ML estimates for known or invented materials.

Calculations on Y4AsSn3 (Pm-3m) with ML-r2SCAN meta-GGA yield a N(E_F) of 0.428 per eV per atom.
With ML-r2SCAN+rVV10 and r2SCAN, we obtain for Zn2BeSiSe4 (I-42m) a maximum effective transverse piezoelectric coefficient e_31,f of 0.133 C/m².